# Neural-network predictions for possibly hypothetical materials

melt-quenched amorphous (Al2O3)0.526(Lu2O3)0.228(SiO2)0.246 / ML-r2SCAN+rVV10 (remark: a learned potential made the glass) / elastic modulus (E) 122 GPa
monoclinic RuSc5 (11-2) surface (C2/m, No. 12) / ML-r2SCAN+rVV10 / electron work function 3.6 eV
amorphous B30W40C22P8 / ML-r²SCAN (remark: a learned potential made the glass; the modulus is about 15% above a fully relaxed glass's) / elastic modulus (E) 247 GPa
amorphous Co82Zr8B5Fe5 / ML-r²SCAN (remark: a learned potential made the glass; the modulus is about 15% above a fully relaxed glass's) / elastic modulus (E) 149 GPa
VCrRuGa (P21/m) / ML-r²SCAN / plasma frequency ω_p 2.7 eV
orthorhombic La3NSi (Cmmm, No. 65) / ML-r2SCAN+rVV10 / shear modulus of elasticity 36 GPa
largely disordered Ni3Cu/a-HfO2 / ML-r²SCAN (remark: a learned potential made the glass; this method failed a lab check) / EWF 4.4 eV
monoclinic Be3Si2Zr (100) surface (P2_1/m, No. 11) / ML-r²SCAN / electron work function 4.6 eV
Sc8Ga21Pt3 (C2/m) / ML-r²SCAN / predicted band gap 0.0 eV
SiO2(110) (rutile structure) with an Al(111) overlayer / ML-r2SCAN+rVV10 with HSE06 band edges / barrier height Φ_Bn 3.0 eV
melt-quenched amorphous Ga10Si15As20Se55 / ML-r2SCAN+D3 (remark: a learned potential made the glass) / formation energy E_f -0.3 eV per atom
trigonal Al2Co6Ga7Ir2 (P-3m1, No. 164) / ML-r²SCAN / shear modulus of elasticity 88 GPa
interface between α-FeSi2 and AlGaN2(000-1) / ML-r2SCAN with HSE06 band edges (remark: this method failed a lab check) / barrier height Φ_Bn 0.4 eV
NiP on CdS(000-1) / ML-r2SCAN with HSE06 band edges (remark: this method failed a lab check) / barrier height Φ_Bn 0.5 eV
melt-quenched amorphous (HfO2)0.592(La2O3)0.254(Nb2O5)0.155 / ML-r²SCAN (remark: a learned potential made the glass) / total dielectric constant (electronic + ionic) 22
monoclinic HfO4Ti (010) surface (P2/c, No. 13), from the bulk band edges / ML-r2SCAN+rVV10 / E_vac − E_VBM 8.2 eV
trigonal Cl12Cs2Na2OsPa (P-3m1, No. 164) / ML-HSE / predicted band gap 2.0 eV
tetragonal Cr2O4Ti (I4_1/amd, No. 141) / ML-HSE / predicted band gap 2.7 eV
orthorhombic AsRhV (110) surface (Pnma, No. 62) / ML-r²SCAN / surface energy 1.7 J/m2
BaO(100) covered by SiC2N4(100) / ML-r2SCAN+rVV10 (remark: this method failed a lab check) / interfacial work of separation 1.1 J/m2
WO3(001) (monoclinic tungsten trioxide structure) with a Sb(0001) overlayer / ML-r2SCAN+rVV10 (remark: this method failed a lab check) / interfacial work of separation 0.4 J/m2
orthorhombic AlCuSTe (011) surface (I2_12_12_1, No. 24) / ML-r²SCAN / surface energy 0.4 J/m2
crystalline HfTiC2/a-HfO2, with 2 O/nm² at the interface / ML-r²SCAN (remark: a learned potential made the glass; this method failed a lab check) / EWF 3.8 eV
hexagonal Al3Ge2La3Pd (11-20) surface (P-62m, No. 189) / ML-r²SCAN / electron work function 3.1 eV
ZrPt3 on diamond(001) / ML-r2SCAN with HSE06 band edges (remark: this method failed a lab check) / barrier height Φ_Bn 4.4 eV
a-Fe62W8Al6B24 / ML-r²SCAN (remark: a learned potential made the glass; the modulus is about 15% above a fully relaxed glass's) / elastic modulus (E) 187 GPa
orthorhombic AuTi6Zn5 (010) surface (Cmmm, No. 65) / ML-r²SCAN / electron work function 4.2 eV
Sn (I41/amd), dilute Ag solute / ML-r²SCAN / dissolution energy from the elemental solute 0.4 eV
Ca9La2S12 (C2/m) / ML-r2SCAN+rVV10 / electron effective mass 0.5 m_e
In0.3125Ga0.6875As0.4375P0.5625/AlP0.625Sb0.375 on In0.625Ga0.375P(001) / ML-HSE06 + SOC (remark: this method failed a lab check) / band offset VBM(In0.3125Ga0.6875As0.4375P0.5625) − VBM(AlP0.625Sb0.375) -0.1 eV
monoclinic BIn7N8 (Cm, No. 8), neutral Vac_{In} center, In-rich / ML-r²SCAN / ΔE_f 4.2 eV
orthorhombic AgPdSrZn2 (Imm2, No. 44) / ML-r²SCAN / shear modulus of elasticity 18 GPa